# Predictions of a model fitted to DFT (not calculations)

When Zn0.125Cd0.1875Mg0.6875Te/CdTe on Zn0.1875Cd0.8125Te(001) is calculated with ML-HSE06 with spin–orbit coupling (remark: this method failed a lab check), the electron barrier from the first layer into the second is -0.70 eV.

We ran ML-RPBE on the (11-21) surface of Pd3Pt3SnGe2 (space group P-6) and found that its adsorption energy of O by RPBE is 1.18 eV.

We ran ML-DFT (r2SCAN) on Zn2Pt9Pd (space group #123) and found that its bulk modulus is 243 GPa.

When antisite selenium on the germanium sublattice (Se_Ge) in GeSb2Se4 (space group #160) (at the chemical potential limit most favorable to the defect) is calculated with ML-r2SCAN+rVV10 with HSE06 band edges (remark: further charges may be stable), the formation energy with Fermi level in mid gap is 0.87 eV.

When Se vacancy in Zn2TeSe (space group I-42d) is calculated with ML-hybrid DFT (HSE06) (remark: further charges may be stable), the transition level above valence band (+1/0) is 1.01 eV.

We ran ML-r2SCAN and r2SCAN+rVV10 on PtCeCs2BrCl9 (space group #160) and found that its electronic permittivity is 3.55.

When Ga(010) on OsB2(110) (ruthenium diboride structure) is calculated with ML-r2SCAN+rVV10 (remark: this method failed a lab check), the work of separation is 2.57 J/m².

When ordered SiSe0.5S1.5 (space group #66) is calculated with ML-DFT (r2SCAN), the formation energy is -0.68 eV/atom.

When silicon zinc magnesium aluminum oxide glass (Zn/(Si+Zn+Mg+Al) = 0.25, Mg/(Si+Zn+Mg+Al) = 0.17, Al/(Si+Zn+Mg+Al) = 0.09) is calculated with ML-DFT (r2SCAN) (remark: a learned potential made the glass), the static dielectric constant is 7.05.

When a tetragonal Ti2N(110)/tetragonal RbAgO(101) Schottky contact is calculated with ML-r2SCAN+rVV10 with HSE06 band edges (remark: this method failed a lab check), the electron barrier is 0.41 eV.

When Si0.3125Ge0.6875/Si0.25Ge0.75 on Si(110) is calculated with ML-HSE06 with spin–orbit coupling (remark: this method failed a lab check), the hole barrier from the first layer into the second is -0.06 eV.

When Al7IrCe2Ge4 (space group #113) is calculated with ML-DFT (PBEsol), the estimated band gap is 0.00 eV.